Surrogate-model predictions

Mg-terminated MgB2(0001)–TiAl(101) interface; estimated r2SCAN+rVV10 (remark: this method has passed no lab check, and failed one on pairs that react); ideal work of separation (W_sep) 2.39 J/m^2
hexagonal WN(10-10) deposited on cubic ScS(100); estimated r2SCAN+rVV10; separation work 2.12 J/m^2
hexagonal Mo2GaC(0001) deposited on cubic TiIr3(110); estimated r2SCAN+rVV10; separation work 5.85 J/m^2
HfN(110)–Li(110) interface; estimated r2SCAN+rVV10 (remark: this method has passed no lab check, and failed one on pairs that react); ideal work of separation (W_sep) 2.42 J/m^2
orthorhombic LaLuO3(001) deposited on cubic ScNiSb(110); estimated r2SCAN+rVV10; separation work 2.08 J/m^2
hexagonal AlN(0001)A deposited on trigonal Hf2N2S(0001); estimated r2SCAN+rVV10; separation work 3.61 J/m^2
tetragonal Mn2Au(001) deposited on hexagonal TaB2(10-11); estimated r2SCAN+rVV10; separation work 3.53 J/m^2
SrMoO4(112)–Cu(001) interface; estimated r2SCAN+rVV10 (remark: this method failed a lab check: a work of adhesion's change between two substrates); ideal work of separation (W_sep) 0.83 J/m^2